Estimated by a model fitted to DFT

At the ML-estimated HSE06 level, B on C's site next to interstitial Na in 4H-SiC (remark: shallow levels aren't counted) shows a distance of the +1/0 level below the conduction band of 2.93 eV.